1L palladium diselenide supported on ruthenium (10-11) by ML-r2SCAN+rVV10 with HSE06 band edges (remark: this method failed a lab check) → Schottky barrier height for electrons 1.1 eV
BaMg<sub>2</sub>Sb<sub>2</sub> (0001) (P-3m1)/bismuth oxysulfide (011) (Pnnm) heterojunction by ML-r2SCAN+rVV10 with HSE06 band edges → VBM of the film relative to the substrate 1.5 eV
Sr<sub>12</sub>Mg<sub>12</sub>Se<sub>5</sub>S<sub>5</sub>N<sub>4</sub> (P2/m) by ML-r2SCAN+rVV10 → plasma energy 2.2 eV
Ba<sub>2</sub>Ra<sub>2</sub>NbGaGeO<sub>10</sub> (P-1) by ML-r2SCAN → CBM effective mass 2.0 mₑ
Ca<sub>4</sub>AlSi<sub>3</sub> (Pmm2) by ML-r2SCAN+rVV10 → formation energy -0.5 eV/atom
V<sub>6</sub>NiIr (Pm-3) by ML-r2SCAN → plasma energy 3.1 eV
HoTl (110) (Pm-3m) contact on palladium disulfide (001) (Pbca) by ML-r2SCAN+rVV10 with HSE06 band edges (remark: this method failed a lab check; 4f levels left out) → Schottky barrier height for electrons 0.3 eV
magnesium orthogermanate (110) (Fd-3m)/rubidium telluride (110) (Fm-3m) heterojunction, fit 2 by ML-r2SCAN+rVV10 with HSE06 band edges → VBM of the film relative to the substrate -2.8 eV